Surrogate-model predictions

ML-r²SCAN+rVV10 gives CuAlO2 (10-10) (P63/mmc)/Sr2TiO4 (001) (I4/mmm) a work of separation of 0.61 J m-2. ML-r²SCAN+rVV10 gives Mg (0001) (P63/mmc)/CdSe (110) (F-43m) (remark: this method failed a lab check: work of separation) a work of separation of 0.74 J m-2. ML-r²SCAN+rVV10 gives Pm-3m RuAl(100) on I4/mmm Hf3Te2(001) a work of separation of 2.04 J m-2. ML-r²SCAN+rVV10 predicts that P63/mmc Lu(0001) on Pnnm Zr2Se(010) has a work of separation of 2.84 J m-2. ML-r²SCAN+rVV10 gives CuSe2 (010) (Pnnm)/BaAgSb (10-10) (P63/mmc) (remark: this method failed a lab check: work of separation) a work of separation of 0.96 J m-2. ML-r²SCAN+rVV10 predicts that Ni3B (011) (Pnma)/YIr2 (110) (Fd-3m) has a work of separation of 5.06 J m-2. ML-r²SCAN+rVV10 gives Pt2Ge (10-11) (P-62m)/Ag (111) (Fm-3m) a work of separation of 2.34 J m-2. ML-r²SCAN+rVV10 predicts that HfO2 (100) (P42/nmc)/TiCoSb (110) (F-43m) has a work of separation of 1.78 J m-2. ML-r²SCAN+rVV10 predicts that TiAl3 (112) (I4/mmm)/Ni2In3 (0001) (P-3m1) has a work of separation of 2.05 J m-2. ML-r²SCAN+rVV10 gives Na2O (110) (Fm-3m)/Ca3SiO (100) (Pnma) a work of separation of 1.31 J m-2. ML-r²SCAN+rVV10 gives P-62m Pt2Ge(10-10) on P63/m Nb3Se4(10-10) a work of separation of 1.7 J m-2. ML-r²SCAN+rVV10 predicts that Pnma NiGe(101) on R-3m Th3N4(0001) (remark: this method failed a lab check: work of separation) has a work of separation of 1.77 J m-2. ML-r²SCAN+rVV10 predicts that TaC (100) (Fm-3m)/WB2 (0001) (P63/mmc) has a work of separation of 4.29 J m-2. ML-r²SCAN+rVV10 predicts that Zr (10-11) (P63/mmc)/Sc2C (01-11) (P-3m1) has a work of separation of 2.7 J m-2. ML-r²SCAN+rVV10 gives RuAl (100) (Pm-3m)/PdSb2 (100) (Pa-3) a work of separation of 3.46 J m-2. ML-r²SCAN+rVV10 predicts that YH2 (111) (Fm-3m)/ZrRu (100) (Pm-3m) has a work of separation of 3.34 J m-2. ML-r²SCAN+rVV10 gives Ir3Si4 (100) (Pnma)/RuO2 (100) (P42/mnm) a work of separation of 2.89 J m-2. ML-r²SCAN+rVV10 predicts that Zr(0001) on Li2CO3(001) (zabuyelite structure) (remark: this method failed a lab check: a work of adhesion's change between two substrates) has a work of separation of 0.62 J m-2. ML-r²SCAN+rVV10 predicts that MgAg (110) (Pm-3m)/BaWO4 (001) (I41/a) (remark: this method failed a lab check: work of separation) has a work of separation of 0.7 J m-2. ML-r²SCAN+rVV10 gives Ac (100) (Fm-3m)/FeNi (001) (P4/mmm) a work of separation of 2.38 J m-2. ML-r²SCAN+rVV10 gives HfMo2 (110) (Fd-3m)/Ga2O3 (01-12) (R-3c) (remark: this method failed a lab check: work of separation) a work of separation of 3.2 J m-2. ML-r²SCAN+rVV10 gives TiW (110) (Fd-3m) [bcc (110)]/La2TiO5 (001) (Pnma) (remark: this method failed a lab check: work of separation) a work of separation of 2.33 J m-2. ML-r²SCAN+rVV10 gives Fm-3m Ni(100) on Fm-3m Al(100) a work of separation of 4.76 J m-2. ML-r²SCAN+rVV10 predicts that FeNi3 (100) (Pm-3m)/CsPbCl3 (100) (Pm-3m) (remark: this method failed a lab check: work of separation) has a work of separation of 1.28 J m-2. ML-r²SCAN+rVV10 predicts that NiSi (011) (Pnma)/Ca2GeO4 (100) (Pnma) (remark: this method failed a lab check: work of separation) has a work of separation of 1.37 J m-2. ML-r²SCAN+rVV10 predicts that MnBi (10-10) (P63/mmc)/KLaTe2 (01-12) (R-3m) (remark: this method failed a lab check: work of separation) has a work of separation of 0.5 J m-2. ML-r²SCAN+rVV10 gives RuB2 (100) (Pmmn)/BiCuS2 (001) (Pnma) (remark: this method failed a lab check: work of separation) a work of separation of 1.63 J m-2. ML-r²SCAN+rVV10 gives Ag (001) in contact with TiSi2 (111) (C54 structure) (remark: this method has passed no lab check, and failed one on pairs that react) a work of separation of 1.78 J m-2. ML-r²SCAN+rVV10 predicts that MoB2 (10-11) (R-3m)/ZrSiSe (001) (P4/nmm) has a work of separation of 1.72 J m-2. ML-r²SCAN+rVV10 predicts that MoO2 (101) (P42/mnm)/ScRh3 (111) (Pm-3m) has a work of separation of 3.08 J m-2. ML-r²SCAN+rVV10 predicts that Pt2Si (100) (I4/mmm)/YB2 (11-20) (P6/mmm) has a work of separation of 3.87 J m-2. ML-r²SCAN+rVV10 gives Ta2C (01-11) (P-3m1)/Ti3AlC (100) (Pm-3m) a work of separation of 4.3 J m-2.